Properties predicted by machine learning for known or invented materials (not calculations):

When CsErMgTe3 in Cc is calculated with ML-r2SCAN+rVV10 and r2SCAN, the maximum d$_{33}$ over all directions is 4.8 pC/N.
We ran ML-r2SCAN+rVV10 and r2SCAN on Al$_{2}$O$_{6}$Sr$_{3}$ in P2$_{1}$ and found that its maximum d$_{33}$ over all directions is 4.9 pC/N.
When F$_{5}$LaSr in P2$_{1}$ is calculated with ML-r²SCAN, the maximum d$_{33}$ over all directions is 10.9 pC/N.
When Ca$_{3}$O$_{9}$TiZr$_{2}$ in C2 is calculated with ML-r2SCAN+U and PBEsol+U, the maximum d$_{33}$ over all directions is 14.3 pC/N.
We ran ML-r2SCAN and HSE06 on BeGaS$_{7}$Y$_{3}$ in P6$_{3}$ and found that its maximum d$_{33}$ over all directions is 9.4 pC/N.
When AlCd$_{2}$FO$_{9}$Pd$_{2}$Ti in P1 is calculated with ML-r²SCAN, the maximum d$_{33}$ over all directions is 6.4 pC/N.
When MgS$_{3}$Zn$_{2}$ in Cc is calculated with ML-r2SCAN+rVV10 and r2SCAN, the maximum d$_{33}$ over all directions is 2.9 pC/N.
We ran ML-r2SCAN and HSE06 on Sc3MnCrS7 in P63 and found that its maximum d$_{33}$ over all directions is 7.3 pC/N.
When CuMg$_{2}$SbSe$_{4}$ in I-42m is calculated with ML-r²SCAN, the maximum d$_{33}$ over all directions is 9.4 pC/N.
When As$_{2}$Cu$_{2}$MgO$_{8}$ in P1 is calculated with ML-r2SCAN and HSE06, the maximum d$_{33}$ over all directions is 7.4 pC/N.
When Ba$_{4}$BiOP in I4mm is calculated with ML-r2SCAN+rVV10 and r2SCAN, the maximum d$_{33}$ over all directions is 5.6 pC/N.
When BiClTe in P6$_{3}$mc is calculated with ML-r2SCAN+rVV10 and r2SCAN, the maximum d$_{33}$ over all directions is 12.8 pC/N.
When BO$_{7}$PSr$_{3}$ in P6$_{3}$mc is calculated with ML-r²SCAN, the maximum d$_{33}$ over all directions is 5.1 pC/N.
We ran ML-r²SCAN on BiLuO$_{3}$ in R3c and found that its maximum d$_{33}$ over all directions is 90.2 pC/N.
When AsGa$_{4}$Se$_{3}$ in P6$_{3}$mc is calculated with ML-r2SCAN+rVV10 and r2SCAN, the maximum d$_{33}$ over all directions is 0.6 pC/N.
When AgAs$_{2}$PS$_{4}$ in Pmn2$_{1}$ is calculated with ML-r²SCAN, the maximum d$_{33}$ over all directions is 8.9 pC/N.
When Co3P4O6F6 in R3 is calculated with ML-r2SCAN+U and HSE06, the maximum d$_{33}$ over all directions is 9.2 pC/N.
We ran ML-PBEsol+U on Ba$_{6}$Ni$_{5}$O$_{15}$ in R32 and found that its maximum d$_{33}$ over all directions is 1.6 pC/N.
When Ga$_{2}$MgS$_{2}$Se$_{2}$ in P1 is calculated with ML-r²SCAN, the maximum d$_{33}$ over all directions is 3.7 pC/N.
We ran ML-r²SCAN on ordered Ga$_{0.75}$In$_{0.25}$P in I-42m and found that its maximum d$_{33}$ over all directions is 0.8 pC/N.
When B$_{2}$S$_{2}$Se$_{2}$Zn in C2 is calculated with ML-r²SCAN, the maximum d$_{33}$ over all directions is 1.3 pC/N.
When AsBa$_{4}$OSb in I4mm is calculated with ML-r²SCAN, the maximum d$_{33}$ over all directions is 6.8 pC/N.
When Ag$_{2}$Ba$_{6}$HgSe$_{14}$Si$_{3}$ in Pmn2$_{1}$ is calculated with ML-r²SCAN, the maximum d$_{33}$ over all directions is 7.7 pC/N.
When Sr5Ca5Te8Se2 in P21 is calculated with ML-r2SCAN+rVV10 and r2SCAN, the maximum d$_{33}$ over all directions is 1.0 pC/N.